Estimates for ideal, clean interfaces

| compound | functional | remark | W_sep [J/m²] |
|---|---|---|---|
| Pnma HfSi(001) on P-6c2 BaTiSi3O9(0001) | estimated r2SCAN+rVV10 | this method failed a lab check: work of separation | 1.7 |
| P63/mcm Ti5Si3(0001) on P63/mmc CuS(0001) | estimated r2SCAN+rVV10 | - | 3.9 |
| film of Na(110) on BaSe(100) | estimated r2SCAN+rVV10 | this method failed a lab check: work of separation | 0.3 |
| film of PtTe2(0001) on ZrSi2(010) | estimated r2SCAN+rVV10 | - | 1.8 |